Estimates, from a fitted model

Table. ML-estimated bulk modulus [GPa].
Ta2Ni4O9 is 189
KSm<sub>0.1</sub>Tb<sub>0.9</sub>S<sub>2</sub> is 46.2
EuO<sub>3</sub>C<sub>0.4608</sub>La<sub>0.0192</sub> is 113
TaSe4 is 45.0
Cs<sub>2</sub>C<sub>5</sub>Br<sub>8</sub>O<sub>9</sub> is 9.1
MgSb<sub>2</sub> (P2<sub>1</sub>/m, #11) is 34.3
SnMo<sub>6</sub>Se<sub>8</sub> is 59
LuVSn<sub>2</sub>Te<sub>2</sub>S<sub>4</sub> is 36.4
LaBiPt<sub>4</sub> is 155
Zr<sub>2</sub>I is 49.9
As<sub>4</sub>O is 22.8
Mn<sub>3.8</sub>Co<sub>0.2</sub>Si<sub>11</sub> is 146
PtSe is 104
Pt<sub>0.194</sub>Fe<sub>0.776</sub>S<sub>2</sub> is 131
HfTi<sub>2</sub> is 103
ZnFe<sub>2</sub>N<sub>2</sub>O<sub>7</sub> is 68
Fe0.2064Cr0.8256Nb3S6 is 95
MoAs<sub>0.1</sub>P<sub>1.9</sub> is 216
GeSbO<sub>2</sub>I is 29.1
MgC6 is 142
Li2CaMgV2O8 is 84
Mo1.98Y0.02H0.94 (C222) is 237
Nb<sub>2.82</sub>As<sub>0.18</sub>Br<sub>8</sub> is 23.5
KCuAsO<sub>4</sub> is 43.4